Surrogate-model predictions for possibly hypothetical materials:

[ML-RPBE] Y4Ni4Rh7Au (10-14) (R-3m): adsorption energy of C by RPBE = 1.34 eV
[ML-r2SCAN] sodalite-type Cd4Al6O12Te (3 1 0): surface energy = 1.43 J/m²
[ML-r2SCAN+rVV10] Zn4InCu4Bi3 (1 1 0) (I4/mmm): surface energy = 0.75 J/m²
[ML-r2SCAN+rVV10 with HSE06 band edges] Mo(110) on LaPO4(010) (monazite structure): electron barrier = 3.05 eV
[ML-r2SCAN] K3ScF6 (P2_1/c): mean electron mass = 0.69 electron masses
[ML-r2SCAN] Li3AgSi2O6 (C2/m): hole mass = 2.73 m_e
[ML-r2SCAN+U] CoRe(BO3)2 (R-3): bulk modulus = 187 GPa
[ML-r2SCAN+rVV10] amorphous Ti47Sr44Ta9 oxide (remark: a learned potential made the glass): formation energy = -3.36 eV/atom
[ML-r2SCAN] CePo7O16 (0 0 1) (P-1): surface energy = 0.51 J/m²
[ML-r2SCAN+rVV10] amorphous BaLaHfOx (Ba:La:Hf = 51:37:12) (remark: a learned potential made the glass): Young's modulus = 53 GPa
[ML-HSE06] Ba3SrO4 (Cmmm), N substituting for O (N_O) (remark: further charges may be stable): transition level above valence band (0/-1) = 2.09 eV
[ML-r2SCAN] CaTa6Bi3S6 (C2/m): bulk modulus = 74 GPa
[ML-r2SCAN] amorphous Si62Y38 oxynitride with 33% N (remark: a learned potential made the glass): static dielectric constant = 11.3
[ML-r2SCAN] RhFeRu2 (Fm-3m): shear modulus = 141 GPa
[ML-r2SCAN] ScMn2GeC (Cmcm): plasma frequency = 2.43 eV
[ML-r2SCANh] Ta3Bi2SbO12 (Pmmm): static permittivity = 102
[ML-r2SCAN+rVV10] Na(110) deposited on Al-terminated 211 MAX-type Ti2AlN(0001) (remark: this method failed a lab check): work of separation = 1.02 J/m²
[ML-r2SCAN] Ca2Pd2Ir (C2/c): resistivity at 300 K = 28.5 μΩ cm
[ML-r2SCAN] amorphous HfSiO4 with a largely disordered Tc3Sr overlayer (remark: a learned potential made the glass): unrelaxed work of separation = 2.73 J/m²
[ML-r2SCAN] Zr2Ni (1 1 0) (I4/mmm): work function = 3.72 eV
[ML-HSE06] Sr7SeCl12 (Im-3): predicted band gap = 5.47 eV
[ML-r2SCAN+rVV10] amorphous Si-Ti-O-N (cation ratio Si:Ti = 75:25, N/(N+O) = 0.11) (remark: a learned potential made the glass): formation energy = -2.78 eV/atom
[ML-r2SCAN+rVV10] Sr6Ca12Mg4Zn2O3 (Fm-3m): shear modulus = 17.1 GPa
[ML-r2SCAN] amorphous Si68Y32 oxynitride with 14% N (remark: a learned potential made the glass): formation energy = -2.90 eV/atom